| Compound | Functional | Remark | Ideal work of separation [J m⁻²] |
|---|---|---|---|
| Pd(001) on B-ended ScB2(11−21) (aluminium diboride structure) | ML-r²SCAN+rVV10 | this method failed a lab check | 4.54 |